Approximate values: calculated results with some random noise added.

Note on a S–Al defect pair (S_O–Al_Si) in α-quartz SiO2: (2+/+) charge transition level below the CBM with approximate HSE06 is about 6.0 eV.
Approximate HSE06 predicts the (2+/0) charge transition level below the CBM for a Sn–Si defect pair (Sn_Ga–Si_Ga) in wurtzite GaN (remark: at or just beyond a band edge in HSE06) to be about 0.33 eV.
The approximate HSE06 (+/-) charge transition level below the CBM for a H–vacancy defect pair (H_i–Va_Zn) in zincblende ZnSe (F-43m, no. 216) (remark: the host may rearrange around v_Zn–H_i(+1)) is about 2.43 eV.
The approximate HSE06 functional places the (+/0) charge transition level below the CBM for a P–B defect pair (P_C–B_C) in 4H-SiC at about 2.4 eV.
For a system consisting of Ga on Zr's site next to La on Zr's site in monoclinic ZrO2 (P21/c) (remark: the host may rearrange around Ga_Zr–La_Zr(0)), the approximate HSE06 (0/2-) charge transition level below the CBM is 3.36 eV.
System: a La–La defect pair (La_Hf–La_Hf) in polar orthorhombic HfO2 (Pca2_1, no. 29) (remark: the host may rearrange around La_Hf–La_Hf(+2); the host may rearrange around La_Hf–La_Hf(+1)); functional: approximate HSE06; (2+/+) charge transition level below the CBM: 5.73 eV.
For a Zn–C defect pair (Zn_Al–C_O) in α-Al2O3 (R-3c, no. 167) (remark: C_O–Zn_Al(+3) has rearranged away from the named sites), the approximate HSE06 (3+/2+) charge transition level below the CBM is about 5.4 eV.
The approximate HSE06 functional places the (+/0) charge transition level below the CBM for Al on Ge's site in alpha-quartz GeO2 (P3121) at about 4.79 eV.
We report the approximate HSE06 (3-/8-) charge transition level below the CBM for a Ti–Al defect pair (Ti_Hf–Al_Hf) in orthorhombic HfO2 (Pca2_1, no. 29) (remark: Al_Hf–Ti_Hf(-8) may not be converged; some electrons of Al_Hf–Ti_Hf(-8) may be the host's own) as -0.04 eV.
The entry for a Cl–Ca defect pair (Cl_O–Ca_Zr) in monoclinic ZrO2 (remark: the host may rearrange around Ca_Zr–Cl_O(+1)) records the approximate HSE06 (+/-) charge transition level below the CBM as about 3.3 eV.
The approximate HSE06 result for the (-/2-) charge transition level below the CBM of a Na–Ag defect pair (Na_Zn–Ag_Zn) in zincblende ZnS (F-43m, no. 216) is 2.37 eV.
System: a vacancy–O defect pair (Va_N–O_N) in beta-Si3N4 (P6_3/m, no. 176) (remark: O_N–v_N(+4) may not be converged; at or just beyond a band edge in HSE06); functional: approximate PBE0; (4+/2+) charge transition level below the CBM: about 6.46 eV.
With approximate HSE06, the (0/-) charge transition level below the CBM for B on Si's site next to a vacancy of Si in 3C-SiC (F-43m) (remark: B_Si–v_Si(0) can rearrange into a lower defect; B_Si–v_Si can rearrange into a lower defect) is about 0.80 eV.
Evaluating the (2+/+) charge transition level below the CBM for a S–P defect pair (S_O–P_Si) in alpha-quartz SiO2 with approximate HSE06 gives 7.70 eV.
